Crystal, Symmetry, Theory, εs
Sm2Fe4O9, Pbam, ML-PBEsol+U, 20
SrBi₂As₂O₉, Cmc2₁, ML-r2SCAN, 30
LaAlO₃, P6̄2m, ML-r2SCAN, 26
KCdAsO4, R-3, ML-r2SCAN+U and r2SCAN+U+rVV10, 8
BaPt₂V₂O₈, I4₁/acd, ML-r2SCAN+U and HSE06, 10
UN2, Fm-3m, ML-r2SCAN, 70
CoNb₂O₆, P4₂/mnm, ML-r2SCAN+U and HSE06, 56
MgCaDy4O8, Pmc21, ML-PBE0, 20
Np₂AtI₁₂O₃₆, Ibam, ML-r2SCAN, 15
Sr₂B₆O₁₁, P2/c, ML-r2SCAN, 7
Mn2C2S5, P-3m1, ML-r2SCAN+rVV10 and PBEsol+U, 11
AcBiS₃, P2₁/c, ML-r2SCAN+rVV10, 28
Rb2MgGeO4, Pc, ML-r2SCAN, 8
Ca₄MnTiO₈, P2₁, ML-r2SCAN+U and HSE06, 23
Ba7ZnW8S32, P1, ML-B3LYP, 10
C₈H₅BrN₂S, P1̄, ML-r2SCAN, 4.3
Li₂CoCrS₄, C2/m, ML-r2SCAN, 16
Ba5Sb4, Cmce, ML-r2SCAN and r2SCAN+rVV10, 19
Ca₂AlAsO₆, C2/m, ML-r2SCAN and HSE06, 17
Ge₄H₆CoO₆, P2₁/c, ML-r2SCAN+U+rVV10 and HSE06, 5.3
AgMg2AlTe4, I-42m, ML-r2SCANh, 8
ScPSe₃O, P1̄, ML-r2SCAN and r2SCAN+rVV10, 10
BaCaZnAsP, P-1, ML-r2SCAN and r2SCAN+rVV10, 18
Se4Kr3F8, Cm, ML-r2SCAN and r2SCAN+rVV10, 9
Ba3SiPtO6, R-3c, ML-r2SCAN, 15
KGaSe₂O₈, P2/c, ML-r2SCAN, 7
Gd₃AlO₆, Cmc2₁, "ML-r2SCAN+rVV10, with HSE06's ε∞", 14
CeP₅O₁₄, P1, ML-r2SCAN+U+rVV10 and HSE06, 6.2
La3RhS6, P21212, ML-r2SCAN+rVV10, 20
Rb2ZnH4, Pnma, ML-r2SCAN, 7
FeW₇(P₂O₇)₈, P1̄, ML-r2SCAN+U and HSE06, 8
ZnNiGa4O8, P1, ML-r2SCAN+U and HSE06, 10